At the ML-r2SCAN+rVV10 level, ZnYSe [Pnma, orthorhombic] shows a shear modulus μ of 37 GPa.